ML estimates for known or invented materials (not first-principles results)

Ba7Ag2Y2La (R-3m, No. 166) was studied in ML-r2SCAN, where its cohesive energy equals 2.68 eV/atom.